# Approximate values from a learned model for known or invented materials

MgUB2O7 (#57); ML-GW (G0W0@r2SCAN); predicted bandgap: 5.38 eV